Predictions of a model fitted to DFT (not first-principles results)

Calculations on orthorhombic ScLaSbSe (Pmmm) with ML-r2SCAN+rVV10 yield a net spin moment of 0.000 Bohr magnetons per atom.
With ML-r2SCAN, we obtain for cubic Mn4P6N12Te (I-43m) a separation of the two highest valence bands in the VBM spin channel of 0.010 eV.
Calculations on monoclinic MnCo6Ru (C2/m) with ML-r2SCAN yield a predicted Eg (with SOC) of 0.00 eV.
Calculations on rhombohedral Co3Al12HfCa4As7P (R-3m) with ML-r2SCAN yield a DOS(EF) of 0.160 per eV per atom.
With ML-r2SCAN+rVV10, we obtain for Mg2ZnTe2F2 (P-1) a predicted Eg (with SOC) of 1.98 eV.
With ML-r2SCAN, we obtain for rhombohedral Y3Be5Se8 (R-3m) a minimum reflectance of the dip of 9.7 %.
Calculations on monoclinic RhGaAl4Mg3Y4 (C2) with ML-r2SCAN yield a second-order elastic constant C13 of 42 GPa.
With ML-r2SCAN, we obtain for tetragonal InY3La12 (P4/mmm) a wavelength of the dip in reflectivity of 578 nm.